Values estimated by a neural network for known or invented materials (not calculations):

crystal	symmetry	case	method	remark	result
C3H3InO6	P63	-	ML-r²SCAN+rVV10	without LO-TO splitting	top zone-centre optical mode 3160 cm^-1
amorphous Ge9Ga4Te38Se49	-	-	ML-r²SCAN with HSE06's shift	a learned potential made the glass; this method failed a lab check	estimated optical gap E_opt from Tauc extrapolation 0.91 eV
I-42d AgGaSe2(101) on Fm-3m LiF(100)	-	-	ML-r²SCAN+rVV10 with HSE06 band edges	-	VBO (AgGaSe2 relative to LiF) 4.55 eV
glassy Si0.57Al0.31W0.12O1.965	-	-	ML-r²SCAN	a learned potential made the glass	static dielectric constant ε_0 5.10
Sr3ZnSn2O9	P-3m1	-	ML-HSE06	-	estimated band gap E_g 0.00 eV
HfRh3/diamond(111) contact	-	-	ML-r²SCAN with HSE06 band edges	this method failed a lab check	electron Schottky barrier 4.22 eV
K3Ca(AsO4)2	C2/m, monoclinic	-	ML-r²SCAN	-	static k value 9.3
BeV6Ag2SbPd6	Pm, monoclinic	-	ML-r²SCAN	-	plasma frequency ω_p 2.09 eV
rhombohedral cesium dichloroiodide (01-12) covered by cubic Ir3Ge7(110)	-	-	ML-r²SCAN+rVV10 with HSE06 band edges	this method failed a lab check	electron Schottky barrier 1.74 eV
In3GaS3(011)	Pnnm, orthorhombic	-	ML-r²SCAN	-	ionisation energy 5.08 eV
glassy Ni39Si45Zr16	-	-	ML-r²SCAN	a learned potential made the glass	mass density 6.18 g/cm^3
SrCu2F11	P-1, triclinic	-	ML-r²SCAN	-	effective mass of electrons 4.1 m₀
Ba9Ta6V3Ga10O41	P-1, triclinic	-	ML-r²SCANh	without LO-TO splitting	top zone-centre optical mode 841 cm^-1
ZnGeO3 (zinc metagermanate)	Pca2_1, orthorhombic	(120) face, from the bulk band edges	ML-HSE06	-	ionisation energy 8.74 eV
La3ErO6	R-3	-	ML-HSE06 with spin-orbit coupling	4f levels left out	estimated band gap E_g 5.37 eV
glassy Ni27Sn6Te67	-	-	ML-r²SCAN+rVV10	a learned potential made the glass	formation energy -0.07 eV atom⁻¹